Surrogate-model predictions

4H-SiC (space group P63mc, hexagonal), N_i-Mn_i pair / surrogate HSE / binding energy (positive if they attract) (Mn_i(0) + N_i(0) → Mn_i–N_i(0)): 2.38 eV
rhombohedral LaAlO3 (space group R-3c, rhombohedral), Sn_Al-S_O pair / ML-estimated HSE / binding energy (positive if they attract) (S_O(+4) + Sn_Al(+1) → S_O–Sn_Al(+5)): -0.66 eV
Ge-I, Cl_Ge-Bi_Ge pair / surrogate HSE / binding energy (positive if they attract) (Bi_Ge(+1) + Cl_Ge(-1) + e⁻ → Bi_Ge–Cl_Ge(-1)): 1.45 eV
monoclinic HfO2 (space group P21/c, monoclinic), Mn_Hf-C_O pair / surrogate HSE / binding energy (positive if they attract) (between neutral defects): 3.71 eV
baddeleyite (ZrO2), Nb_Zr-Mo_Zr pair / ML-estimated HSE / binding energy (positive if they attract) (Mo_Zr(0) + Nb_Zr(0) → Mo_Zr–Nb_Zr(0)): 0.08 eV
wurtzite AlN (space group P63mc, hexagonal), Y_Al-Te_N pair / estimated HSE / binding energy (positive if they attract) (Te_N(0) + Y_Al(0) → Te_N–Y_Al(0)): 0.43 eV
zircon (ZrSiO4), Y_Si-Ge_Zr pair / ML-predicted HSE / binding energy (positive if they attract) (Fermi level at mid-gap): 0.78 eV
cubic BAs, vanadium interstitial next to a Mg dopant on a B site / estimated HSE / binding energy (positive if they attract) (Fermi level at mid-gap): 0.93 eV
alpha-quartz SiO2 (space group P3221, trigonal), Zn_Si-C_Si pair / estimated HSE / binding energy (positive if they attract) (Fermi level at the conduction band's bottom): 0.34 eV
rutile TiO2, Te_O-Nb_Ti pair / surrogate HSE / binding energy (positive if they attract) (Nb_Ti(+1) + Te_O(+6) + h⁺ → Nb_Ti–Te_O(+8)): -0.18 eV
fluorite CaF2, N_F-B_Ca pair / ML-HSE / binding energy (positive if they attract) (B_Ca(+1) + N_F(+2) → B_Ca–N_F(+3)): 1.53 eV
α-Al2O3 (space group R-3c, rhombohedral), F_i-Nb_Al pair / ML-estimated HSE / binding energy (positive if they attract) (Nb_Al(+2) + F_i(-1) → Nb_Al–F_i(+1)): 1.5 eV
zinc oxide, B on the Zn site paired with Hf on the Zn site / ML-estimated HSE / binding energy (positive if they attract) (Fermi level at the valence band's top): -0.59 eV
zinc-blende GaP (space group F-43m, cubic), C_i-Cl_P pair / ML-predicted HSE / binding energy (positive if they attract) (Cl_P(0) + C_i(-2) → Cl_P–C_i(-2)): 1.42 eV
wurtzite GaN, Te_N-La_Ga pair / ML-estimated HSE / binding energy (positive if they attract) (La_Ga(0) + Te_N(+1) → La_Ga–Te_N(+1)): 0.11 eV
bixbyite In2O3 (space group Ia-3), C on O's site next to P on In's site / estimated HSE / binding energy (positive if they attract) (between neutral defects): 2.96 eV
diamond cubic Si (space group Fd-3m), Sn on Si's site next to interstitial Fe / estimated HSE / binding energy (positive if they attract) (Sn_Si(0) + Fe_i(+1) → Sn_Si–Fe_i(+1)): 0.04 eV
beta-Ga2O3 (space group C2/m, monoclinic), Ge_Ga-C_O pair / estimated HSE / binding energy (positive if they attract) (C_O(-1) + Ge_Ga(+1) → C_O–Ge_Ga(0)): 0.9 eV
HfZrO4 (space group Pc, monoclinic), In_Hf-Al_Zr pair, ordered alloy structure / estimated HSE / binding energy (positive if they attract) (Al_Zr(+1) + In_Hf(0) → Al_Zr–In_Hf(+1)): 1.21 eV
cubic Y2O3 (space group Ia-3, cubic), Na_i-Mg_Y pair / ML-estimated HSE / binding energy (positive if they attract) (Mg_Y(-1) + Na_i(+1) → Mg_Y–Na_i(0)): 0.75 eV
zinc-blende AlAs (space group F-43m, cubic), H_i-Ge_Al pair / ML-HSE / binding energy (positive if they attract) (Ge_Al(+1) + H_i(-1) → Ge_Al–H_i(0)): 0.68 eV
CuAu-I ordered InGaAs2, Na_i-Al_Ga pair, ordered alloy structure / ML-predicted HSE / binding energy (positive if they attract) (Al_Ga(0) + Na_i(+1) → Al_Ga–Na_i(+1)): -0.04 eV
alpha-quartz GeO2, Si_Ge-C_O pair / ML-estimated HSE / binding energy (positive if they attract) (Fermi level at mid-gap): -0.4 eV
tetragonal SnO, Co_i-Mg_Sn pair / estimated HSE / binding energy (positive if they attract) (Fermi level at the conduction band's bottom): 1.33 eV